Formula, Symmetry, System, Method, Remark, Result
a-Fe55B17Ni22Y6, -, -, ML-r2SCAN meta-GGA, a learned potential made the glass, ΔE_f -0.01 eV per atom
K2LaUS4, P3m1, -, ML-r2SCAN+rVV10, -, B_0 43.7 GPa
Nd4GeTe3As2Se4(1 1 1) surface, P42/mmc, -, ML-r2SCAN meta-GGA, -, WF 4.17 eV
Rb3NaTiO4, P21/c, -, ML-r2SCAN meta-GGA, -, CBM effective mass 0.52 m_0
Fr3Ga6Mo2Se6S12, P-1, -, ML-r2SCAN+rVV10, -, estimated bandgap 0.75 eV
YInO3–BiScO3 heterointerface grown on LaAl0.5Y0.5O3(001), -, -, an ML model of a dielectric-dependent hybrid + spin-orbit coupling, this method failed a lab check, ΔE_c (BiScO3 relative to YInO3) -0.63 eV
tetragonal InGaP2(100) [zincblende (110)] on top of orthorhombic Na3AgO2(112), -, -, ML-r2SCAN+rVV10, this method failed a lab check, ideal work of separation (W_sep) 1.22 J m-2
Ca2Tb2Mg2InAl, P-4m2, -, "ML-r2SCAN, quasi-harmonic to first order", -, mean linear thermal expansion coefficient at room temperature from r2SCAN 15.1 ppm/°C
Y5Sn13, Immm, (123) surface, ML-r2SCAN meta-GGA, -, E_ads(H) from r2SCAN -0.06 eV
KTaO3–NaTaO3 heterointerface grown on Sr0.5Pb0.5SnO3(001), -, -, an ML model of a dielectric-dependent hybrid + spin-orbit coupling, this method failed a lab check, ΔE_c (NaTaO3 relative to KTaO3) 0.29 eV
MnFe3CoSi6, P-3m1, (10-12) surface, ML-RPBE, -, RPBE-calculated adsorption energy E_ads for OH -0.53 eV
InPt3N2(10-10) surface, P63/mmc, -, ML-RPBE, -, RPBE-calculated nitrogen adsorption energy ΔE_N* 1.24 eV
Pt2Ag3Zn4(1 1 2) surface, C2/m, -, ML-r2SCAN meta-GGA, -, WF 4.65 eV
tetragonal CuAl2(211) on top of rhombohedral RbErS2(0001), -, -, ML-r2SCAN+rVV10, this method failed a lab check, ideal work of separation (W_sep) 0.31 J m-2
BaYZrAgRu8, Pnma, -, ML-r2SCAN meta-GGA, -, unscreened plasma frequency 3.12 eV
MgPd6Au2, P42/mnm, -, ML-r2SCAN meta-GGA, -, E_form -0.28 eV per atom